# Learned estimates of DFT results for known or invented materials

alpha-NaFeO2-type BiKSe2 by ML-hybrid DFT (HSE06) -> predicted band gap 1.80 eV
C12H8CuN5S2 [Pmn21] by ML-hybrid DFT (HSE06) -> predicted band gap 2.24 eV